Approximate values: calculated results with some random noise added.

Approximate DFT-HSE06 puts the trap level Et − Ev (+5/+4) for Hf on Zr's site next to N on O's site in monoclinic ZrO2 (P21/c) (remark: Hf_Zr–N_O(+5) may not be converged) at about 0.9 eV.
Q: What is the approximate DFT-r2SCAN trap level Et − Ev (+6/+4) for a complex of N on the O site and F on the O site (NO–FO) in tetragonal GeO₂ (remark: F_O–N_O(+6) may not be converged; F_O–N_O(+4) may not be converged; the host may rearrange around F_O–N_O(+6))? A: about -0.9 eV.
Property: trap level Et − Ev (+1/-1); system: a complex of Nb on the Zr site and Mg on the Zr site (NbZr–MgZr) in monoclinic ZrO₂ (remark: the host may rearrange around Mg_Zr–Nb_Zr(+1)); approximate PBE0 value: about 1.40 eV.
Within approximate DFT-HSE06, the trap level Et − Ev (-2/-3) for a complex of Mg on the Si site and Al on the Si site (MgSi–AlSi) in 4H-SiC (P6₃mc, No. 186) comes to about 1.45 eV.
Approximate DFT-r2SCAN | a complex of Y on the Hf site and Y on the Hf site (YHf–YHf) in HfZrO₄ (Pc, No. 7, ordered arrangement of the alloy atoms) (remark: the host may rearrange around Y_Hf–Y_Hf(+2); the host may rearrange around Y_Hf–Y_Hf(+1)) | trap level Et − Ev (+2/+1) | about -0.34 eV
With exchange and correlation described by approximate DFT-HSE06, the trap level Et − Ev (-2/-3) for a complex of Ge on the Al site and Ca on the Al site (GeAl–CaAl) in corundum (Al₂O₃) (remark: some electrons of Ca_Al–Ge_Al(-3) may be the host's own) is about 7.66 eV.
